KCuS [#62], Fe_Cu center by ML-DD-RSH-CAM (remark: further charges may be stable) -> transition level above valence band (0/-1) 4.51 eV
YOF [#166], Rh_Y center by ML-HSE06 (remark: further charges may be stable) -> transition level above valence band (0/-1) 3.35 eV
CuAl3As2Se2 [P-4m2], P on Se's site by ML-HSE06 (remark: further charges may be stable) -> transition level above valence band (0/-1) 0.61 eV
BaZn2As2 [#164], Be_Zn center by ML-HSE06 (remark: further charges may be stable) -> transition level above valence band (0/-1) 0.94 eV
CaGe3Si4 [#164], Si_Ca center by ML-r2SCAN with HSE06 band edges (remark: further charges may be stable) -> transition level above valence band (0/-1) 0.54 eV
Cs6LaPu4BiMo6S6 [#14], V_La center by ML-HSE06 (remark: further charges may be stable) -> transition level above valence band (0/-1) 0.36 eV
K2Pd2V2OS7 [#4], Cl_O center by ML-DD-RSH-CAM (remark: further charges may be stable) -> transition level above valence band (0/-1) 2.11 eV
Ag2P3 [#12], Si_P center by ML-HSE06 (remark: further charges may be stable) -> transition level above valence band (0/-1) 0.04 eV
Cd2SnSe4 [I-4], Se on Cd's site by ML-r2SCAN+rVV10 with HSE06 band edges (remark: further charges may be stable) -> transition level above valence band (0/-1) 1.44 eV
HgCdSeS [#160], Li_Hg center by ML-r2SCAN+rVV10 with HSE06 band edges (remark: further charges may be stable) -> transition level above valence band (0/-1) 0.02 eV
CdAlAsS [#160], Mg_Al center by ML-HSE06 (remark: further charges may be stable) -> transition level above valence band (0/-1) 0.16 eV
IrSiSe [P21/c], Si vacancy by ML-DD-RSH-CAM (remark: further charges may be stable) -> transition level above valence band (0/-1) 0.74 eV
Ba2MgSi2O7 [C2/c], Al on Si's site by ML-HSE06 (remark: further charges may be stable) -> transition level above valence band (0/-1) 1.29 eV
AlVO4 [#63], antisite vanadium on the Al sublattice by ML-HSE06 (remark: further charges may be stable) -> transition level above valence band (0/-1) 3.90 eV
Ba2CaAl2As4 [#12], Mg_Al center by ML-HSE06 (remark: further charges may be stable) -> transition level above valence band (0/-1) 0.02 eV
CdSiAs2 [#122], V_As center by ML-r2SCAN+rVV10 with HSE06 band edges (remark: further charges may be stable) -> transition level above valence band (0/-1) 0.48 eV
Ca2Mg2GeSi [P4mm], interstitial H by ML-HSE06 (remark: further charges may be stable) -> transition level above valence band (0/-1) 0.21 eV
AlSb [P63mc], Sn on Sb's site by ML-r2SCAN+rVV10 with HSE06 band edges (remark: further charges may be stable) -> transition level above valence band (0/-1) 0.12 eV
PSBr [#11], Br_S center by ML-HSE06 (remark: further charges may be stable) -> transition level above valence band (0/-1) 1.65 eV
LiBaAlP2 [#12], Al_Ba center by ML-r2SCAN+rVV10 with HSE06 band edges (remark: further charges may be stable) -> transition level above valence band (0/-1) 1.34 eV
Ga3InO6 [#2], Mg_In center by ML-r2SCAN with HSE06 band edges (remark: further charges may be stable) -> transition level above valence band (0/-1) 1.29 eV
Li4SrP2 [R-3m], Na on Sr's site by ML-HSE06 (remark: further charges may be stable) -> transition level above valence band (0/-1) 0.01 eV
AgCd3PS6 [#9], V_S center by ML-r2SCAN+rVV10 with HSE06 band edges (remark: further charges may be stable) -> transition level above valence band (0/-1) 2.19 eV
Mg2P2O7 [C2/m], Li on Mg's site by ML-r2SCAN with HSE06 band edges (remark: further charges may be stable) -> transition level above valence band (0/-1) 1.82 eV